Estimates, from a fitted model

Columns: ML-estimated highest phonon frequency ω_max [wavenumbers]; ML-estimated Young's modulus [gigapascals]; ML-estimated mean atomic volume [Å³]
Co0.7Ni0.3Sb3 = 260 140 22.9
LaAu1.5225B4.5675 = 990 240 12.16
Al0.6675Rh0.2225B2 = 980 340 8.52
I6Pb4Se [Imm2] = 130 23 37.4
CsRhC2 = 1800 39 24.9
arsenic trifluoride = 690 17 16.48
K2NiSnTe4 = 220 25 32.6
Ni3Se0.2S3.8 = 370 110 15.34
HfScSi = 330 160 19.66
SrSiCoO4 = 990 120 13.14
GaOsS2 = 430 120 17.99
LuFe3S2 = 360 140 15.01
Tb6Fe15Sn2Mo12 = 310 160 15.98
K2CdBr4 = 180 18 33.9
LiTbO2 = 610 140 13.09
Na3InTe3 = 200 20 32.7
tetragonal YbNb0.2V0.8S4 [I41/amd] = 470 60 21.6
Ge0.97N0.03 = 420 100 22.1
Te7Sn2Ag2Si2 = 350 33 29.5
Sr5Ga3 = 150 27 36.1
Cd0.2Mn2.8SbN0.91 = 560 130 14.50
Nd0.8Tb0.2Sc0.9Sb = 220 100 26.5
Cs6Sm3Fe5O14 = 670 71 18.58
Mn0.14Zn0.97O = 580 110 12.29
La2GdO4Cl = 560 110 17.65
hexagonal LiCdCO3F [P-6m2] = 1600 68 11.69
Cu12B4S13 = 760 70 15.71
FeSc2Se4 = 280 67 23.4
orthorhombic Ti1.5Fe0.5H1.7 [Cmmm] = 1200 200 9.37
RbVH2I2O9 = 1800 36 14.56
CoTe = 240 110 17.90
Nb3F8 = 640 80 13.09